{"formula": "ZrPd₂Cu", "sg": "I4/mmm", "xc": "ML-r2SCAN meta-GGA", "plasma frequency [eV]": 4.67}
{"formula": "Ti₂PtZn", "sg": "I4/mmm", "xc": "ML-r2SCAN meta-GGA", "plasma frequency [eV]": 4.38}
{"formula": "ScReB4", "sg": "Pbam", "xc": "ML-r2SCAN meta-GGA", "plasma frequency [eV]": 2.83}
{"formula": "Sc₁₁Sn₂As₂C₂", "sg": "R3", "xc": "ML-r2SCAN meta-GGA", "plasma frequency [eV]": 1.53}
{"formula": "Fe₂CoRh₈", "sg": "C2/m", "xc": "ML-r2SCAN meta-GGA", "plasma frequency [eV]": 3.22}
{"formula": "NiGa₂", "sg": "I4/mmm", "xc": "ML-r2SCAN meta-GGA", "plasma frequency [eV]": 6.89}
{"formula": "Ti₂W₈Fe₅", "sg": "P4₂/mnm", "xc": "ML-r2SCAN meta-GGA", "plasma frequency [eV]": 2.33}
{"formula": "Ba2CuNi3Ge5Ir3", "sg": "Cm", "xc": "ML-r2SCAN meta-GGA", "plasma frequency [eV]": 3.23}
{"formula": "Au2ZrAl", "sg": "Fm-3m", "xc": "ML-r2SCAN meta-GGA", "plasma frequency [eV]": 5.89}
{"formula": "La₅MgIn₃", "sg": "Pm", "xc": "ML-r2SCAN meta-GGA", "plasma frequency [eV]": 1.45}
{"formula": "Zr₄₈In₂₁Sb₃Au₈", "sg": "P3m1", "xc": "ML-r2SCAN meta-GGA", "plasma frequency [eV]": 1.64}
{"formula": "Y₃Au₄Ge₂Si₂", "sg": "Immm", "xc": "ML-r2SCAN meta-GGA", "plasma frequency [eV]": 2.94}